| Formula | Symmetry | Case | Functional | Vacuum work function [eV] |
|---|---|---|---|---|
| orthorhombic Re5As9C4N(010) | Pmm2, no. 25 | - | ML-r2SCAN+rVV10 | 5.04 |
| monoclinic La3NiPd(100) | C2/m, no. 12 | - | ML-DFT (r2SCAN) | 2.70 |
| monoclinic PtBi3(100) | P21/m, no. 11 | - | ML-DFT (r2SCAN) | 4.06 |
| tetragonal Sn3Se(100) | P42/n, no. 86 | - | ML-DFT (r2SCAN) | 4.28 |
| trigonal TaVCSe2(10-11) | P3m1, no. 156 | - | ML-DFT (r2SCAN) | 5.05 |
| orthorhombic Nb2C(001) | Cmce, no. 64 | - | ML-DFT (r2SCAN) | 3.80 |
| ScCu2Ge2 | I4/mmm | (112) surface | ML-DFT (r2SCAN) | 4.62 |
| tetragonal Ti4RuPt(103) | P4/mmm, no. 123 | - | ML-DFT (r2SCAN) | 4.26 |
| tetragonal Nb2Si(213) | I4/mcm, no. 140 | - | ML-r2SCAN+rVV10 | 4.19 |
| YbAl3 | P63/mmc | (10-11) surface | ML-DFT (r2SCAN) | 3.84 |
| tetragonal In5Bi3O(100) | I4/mcm, no. 140 | - | ML-DFT (r2SCAN) | 4.09 |
| orthorhombic Sc6GaS4(010) | Cmm2, no. 35 | - | ML-DFT (r2SCAN) | 3.28 |
| orthorhombic VNiAu(110) | Imm2, no. 44 | - | ML-DFT (LDA) | 5.11 |
| tetragonal CaMg9Ag2(100) | I41/amd, no. 141 | - | ML-DFT (r2SCAN) | 3.51 |
| orthorhombic Sr2Ni2Bi(110) | Cmmm, no. 65 | - | ML-r2SCAN+rVV10 | 2.74 |
| orthorhombic Fe3Mg(100) | Pmmn, no. 59 | - | ML-DFT (r2SCAN) | 4.23 |
| orthorhombic V7B6N3(111) | Cmmm, no. 65 | - | ML-DFT (r2SCAN) | 4.29 |
| W5O14 | Cmmm | (041) surface | ML-DFT (r2SCAN) | 5.52 |
| orthorhombic Ti3W4B8(010) | Imm2, no. 44 | - | ML-DFT (r2SCAN) | 4.45 |
| hexagonal Sc3NbN4(10-10) | P63/mmc, no. 194 | - | ML-DFT (r2SCAN) | 2.88 |
| orthorhombic Sr2YCu4O8(110) | Cmmm, no. 65 | - | ML-r2SCAN+rVV10 | 4.83 |
| orthorhombic Zr6FeTe2(133) | Fmmm, no. 69 | - | ML-DFT (r2SCAN) | 3.60 |
| hexagonal Sn(11-21) | P6/mmm, no. 191 | - | ML-DFT (r2SCAN) | 4.18 |
| NbPtCu4 | F-43m | (111) surface | ML-DFT (r2SCAN) | 4.86 |